# Output of a DFT surrogate for materials that may not exist (not simulated directly)

Formula & Space group & Theory & Result \\
\hline
Sr3CoRu2O9 & P-3m1 & ML-r2SCAN+U & largest sphere-integrated spin magnetic moment 2.52 μ_B \\
Cu2Cr3CoS8 & P4332 & ML-r²SCAN & energy of the lowest non-ferromagnetic order relative to the ferromagnetic state 9 meV per magnetic atom \\